# Estimates from a network trained on simulations for materials that may not exist (not simulated directly)

We ran ML-r2SCAN+rVV10 on the Pb(100)/1L-PdSe2 contact and found that its work of separation without relaxation is 0.48 J m-2.
We ran ML-r2SCAN+rVV10 on the WSi2(110)/1L-MoS2 contact and found that its work of separation without relaxation is 0.95 J m-2.
When the Al(100)/1L-MoSSe (S side down) contact is calculated with ML-r2SCAN+rVV10, the work of separation without relaxation is 0.49 J m-2.
We ran ML-r2SCAN+rVV10 on the Nb2CS2/1L-SnS contact and found that its work of separation without relaxation is 0.41 J m-2.
When monolayer phosphorene on CoSi2(111) is calculated with ML-r2SCAN+rVV10, the work of separation without relaxation is 1.28 J m-2.
When the CoSi2(111)/1L-WSe2 contact is calculated with ML-r2SCAN+rVV10, the work of separation without relaxation is 0.38 J m-2.
When the Nb2CS2/1L-MoTe2 contact is calculated with ML-r2SCAN+rVV10, the work of separation without relaxation is 0.36 J m-2.
When the Pd(100)/1L-phosphorene contact is calculated with ML-r2SCAN+rVV10, the work of separation without relaxation is 3.11 J m-2.
When the VSe2/1L-MoTe2 contact is calculated with ML-r2SCAN+rVV10, the work of separation without relaxation is 0.34 J m-2.
We ran ML-r2SCAN+rVV10 on the Y(0001)/1L-Bi2Te3 contact and found that its work of separation without relaxation is 3.52 J m-2.
We ran ML-r2SCAN+rVV10 on the Nb(110)/1L-ZrS2 contact and found that its work of separation without relaxation is 2.94 J m-2.
When the Pb(111)/1L-ZrS3 contact is calculated with ML-r2SCAN+rVV10, the work of separation without relaxation is 0.42 J m-2.